Estimates for ideal, clean interfaces

estimated r²SCAN+rVV10 run on Ir(111)/anatase-structured TiO2(001) interface (remark: this method failed a lab check: a work of adhesion's change between two substrates) finished: W_sep = 1.34 J m⁻²
estimated r²SCAN+rVV10 run on tetragonal WSi2(001)/cubic Sr3SnO(100) finished: W_sep = 2.16 J m⁻²
estimated r²SCAN+rVV10 run on orthorhombic PdSi(011)/MgCu2-type ZrW2(100) finished: W_sep = 4.52 J m⁻²
estimated r²SCAN+rVV10 run on P-6m2 ZrTe(11-20) on P-62m Pd2Si(0001) finished: W_sep = 2.28 J m⁻²
estimated r²SCAN+rVV10 run on MgCu2-type ScNi2(100)/rhombohedral HgIn(11-20) finished: W_sep = 2.59 J m⁻²
estimated r²SCAN+rVV10 run on Fm-3m Au(110) on P6/mmm BaAg5(0001) finished: W_sep = 2.35 J m⁻²
estimated r²SCAN+rVV10 run on body-centered cubic Na(110)/CsCl-type YAg(110) finished: W_sep = 0.92 J m⁻²
estimated r²SCAN+rVV10 run on FeSi-type PdGa(110)/tetragonal CoSn2(100) finished: W_sep = 2.24 J m⁻²